Estimated by a model fitted to DFT

## trigonal HfTe2(0001)/rhombohedral SmSI(0001)
ML-r2SCAN+rVV10 results
remark: this method failed a lab check: work of separation
ideal work of separation: 0.18 J/m^2

## P6/mmm NbAu2(11-20) on P6222 NbGe2(10-10)
ML-r2SCAN+rVV10 results
ideal work of separation: 3.09 J/m^2

## trigonal Ti6O(10-10)/orthorhombic Mo2C(010)
ML-r2SCAN+rVV10 results
ideal work of separation: 6.34 J/m^2

## Pbcn Mo2C(010) on P4/mmm NbIr(110)
ML-r2SCAN+rVV10 results
ideal work of separation: 5.05 J/m^2